Estimated by a model fitted to DFT

K(110) on top of 4H-structured SiC(10−10) | ML-predicted r²SCAN+rVV10 (remark: this method failed its lab check) | interface separation energy: 1.22 J/m2
Fm-3m Tl2PtCl6(100)/P4/nmm LiOH(001) | ML-predicted r²SCAN+rVV10 | work of separation per unit area: 0.23 J/m2
P6/mmm HfB2(11-20)/Pm-3m LuPd(100) | ML-predicted r²SCAN+rVV10 | work of separation per unit area: 4.06 J/m2
Mg(0001) on top of B-ended TaB2(0001) | ML-predicted r²SCAN+rVV10 (remark: this method has passed no lab check, and failed one on pairs that react) | interface separation energy: 2.72 J/m2